Y2Mn5Si4 [Fmmm] was studied in ML-r2SCAN meta-GGA, where its maximum Drude plasma frequency equals 2.26 eV.

rhombohedral Ag2RhSi [R3m] was studied in ML-r²SCAN+rVV10, where its density of states at the Fermi energy equals 0.339 per eV per atom.

orthorhombic ordered Hf0.5Zr1.5C [Cmmm] was studied in ML-r2SCAN meta-GGA, where its root-mean-square Fermi velocity equals 3.70 ×10⁵ m/s.

tetragonal HfMgNa2O4 [I-4] was studied in ML-r²SCAN, of the electrons alone, at long wavelengths, where its refractive index anisotropy (Δn) equals 0.018.

Within ML-r²SCAN+rVV10, the MgGeAs2(100)/Sb2Se3(100) interface is found to have an interface dipole Δ of 0.04 eV.

Y4Al5Si6 [Cmc21] was studied in ML-r2SCAN meta-GGA, where its interband ε_2 at 1.5 eV equals 31.0.

Within ML-r2SCAN meta-GGA, hexagonal BaPt7Sn7Sr6Zn9 [P-62m] is found to have a crystal binding energy relative to isolated atoms of 3.60 eV atom⁻¹.

Within ML-r²SCAN+U, monoclinic Cu5F12Mn [C2/m] is found to have an effective hole mass for density of states calculations of 7.0 m₀.

Within ML-r2SCAN meta-GGA, Ba3CuPtO6 [R-3c] is found to have a m_e* in the ab plane of 18.2 m₀.

Within ML-r²SCAN+U, tetragonal InO3V [I4/mcm] is found to have a vibrational free energy F_vib at T = 100 K of 61.6 meV atom⁻¹.

A S vacancy in hexagonal S2W [P6_3/mmc] (optimal growth conditions for forming the defect) was studied in ML-r²SCAN+rVV10 with HSE06 band edges (remark: further charges may be stable), where its defect formation energy ΔH_D,q (q = -1, E_F = E_V) equals 3.06 eV.

Within ML-r²SCAN shifted to the HSE06 gap, AgMgGaF6 [P-31c] is found to have a refractive index n (λ = 589 nm) of 1.47.